Estimated by a model fitted to DFT

ML-predicted r2SCAN+rVV10 gives P63/mmc Pr(0001) on P-3m1 Pd3P2S8(0001) (remark: this method failed a lab check: work of separation) a work of separation of 2.13 J/m².
ML-predicted r2SCAN+rVV10 gives tetragonal NbIr (110) on cubic sodium (110) a work of separation of 1.39 J/m².